Learned estimates of DFT results:

ML-RPBE predicts that a (1 1 0)-oriented HfFe4Si2 surface [P42/mnm] has a DFT-RPBE CO adsorption energy of -1.7 eV.
ML-RPBE gives a (1 1 0)-oriented Ba3Ge2 surface [P4/mbm] a DFT-RPBE OH adsorption energy of -1.7 eV.